Surrogate-model predictions (not simulated directly):

We ran ML-r2SCAN with HSE06 band edges on v_Cu in stannite Cu2CdGeTe4 (remark: further charges may be stable) and found that its (0/−1) defect level above the top of the valence band is 0.03 eV.
When Mg_Ga in NaLaGa4S8 (Fddd) is calculated with ML-HSE06 (remark: further charges may be stable), the (0/−1) defect level above the top of the valence band is 0.48 eV.
When Fe on Mg's site in Mg2HgZnS4 (Pmn21) is calculated with ML-HSE06 (remark: further charges may be stable), the (0/−1) defect level above the top of the valence band is 2.98 eV.
We ran ML-HSE06 on C_O in Si5O(PO4)6 (R-3) (remark: further charges may be stable) and found that its (0/−1) defect level above the top of the valence band is 4.48 eV.
We ran ML-r2SCAN with HSE06 band edges on Ga on Sr's site in Sr5Ga6O14 (P21/c) (remark: further charges may be stable) and found that its (0/−1) defect level above the top of the valence band is 3.16 eV.
When Br_O in Lu2O2(O2) (C2/m) is calculated with ML-r2SCAN with HSE06 band edges (remark: further charges may be stable), the (0/−1) defect level above the top of the valence band is 2.89 eV.
When Li vacancy in Li2CaSnTe3S (Cm) is calculated with ML-HSE06 (remark: further charges may be stable), the (0/−1) defect level above the top of the valence band is 0.28 eV.
When Bi_Pd in Mg3Bi2Pd3O12 (Ia-3d) is calculated with ML-HSE06 (remark: further charges may be stable), the (0/−1) defect level above the top of the valence band is 0.84 eV.
We ran ML-r2SCAN with HSE06 band edges on Cr on Ga's site in GaAlN2 (P3m1) (remark: further charges may be stable) and found that its (0/−1) defect level above the top of the valence band is 3.74 eV.
When N_O in YMo2SbO9 (C2/c) is calculated with ML-DD-RSH-CAM (remark: further charges may be stable), the (0/−1) defect level above the top of the valence band is 2.30 eV.
We ran ML-DD-RSH-CAM on Ni_Cl in Ni(ClO3)2 (P2_1) (remark: further charges may be stable) and found that its (0/−1) defect level above the top of the valence band is 4.08 eV.
We ran ML-HSE06 on C_N in Ba2VN3 (Cmce) (remark: further charges may be stable) and found that its (0/−1) defect level above the top of the valence band is 0.99 eV.
We ran ML-DD-RSH-CAM on Mn on Ga's site in GaAl3N4 (Pmn21) (remark: further charges may be stable) and found that its (0/−1) defect level above the top of the valence band is 2.38 eV.
We ran ML-r2SCAN with HSE06 band edges on Cu_Be in SrBe2Si2O7 (Pmn2_1) (remark: further charges may be stable) and found that its (0/−1) defect level above the top of the valence band is 4.08 eV.
When C_As in CaAs2 (P2_1/c) is calculated with ML-HSE06 (remark: further charges may be stable), the (0/−1) defect level above the top of the valence band is 0.25 eV.
When C on P's site in Sr3P4 (Fdd2) is calculated with ML-r2SCAN+rVV10 with HSE06 band edges (remark: further charges may be stable), the (0/−1) defect level above the top of the valence band is 1.23 eV.
We ran ML-HSE06 on S on F's site in LiAsF6 (R-3) (remark: further charges may be stable) and found that its (0/−1) defect level above the top of the valence band is 6.14 eV.
When Ge_Si in ZnGa2SiAs4 (I-42m) is calculated with ML-r2SCAN with HSE06 band edges (remark: further charges may be stable), the (0/−1) defect level above the top of the valence band is 1.69 eV.
We ran ML-r2SCAN+rVV10 with HSE06 band edges on N on S's site in AgBiP2S6 (P-1) (remark: further charges may be stable) and found that its (0/−1) defect level above the top of the valence band is 0.24 eV.
We ran ML-r2SCAN with HSE06 band edges on Sr on Rb's site in RbLa(NH2)4 (C2/c) (remark: further charges may be stable) and found that its (0/−1) defect level above the top of the valence band is 4.33 eV.
We ran ML-HSE06 on H_i in Lu(SeO3)F (P2_1/m) (remark: further charges may be stable) and found that its (0/−1) defect level above the top of the valence band is 3.35 eV.
When N_S in ordered Mg0.25Zn0.75S (I-42m) is calculated with ML-r2SCAN with HSE06 band edges (remark: further charges may be stable), the (0/−1) defect level above the top of the valence band is 0.69 eV.
When Au_O in TeSe3O (P1) is calculated with ML-r2SCAN+rVV10 with HSE06 band edges (remark: further charges may be stable), the (0/−1) defect level above the top of the valence band is 0.70 eV.
We ran ML-HSE06 on Sn_In in AgZnInTe3 (Cm) (remark: further charges may be stable) and found that its (0/−1) defect level above the top of the valence band is 0.95 eV.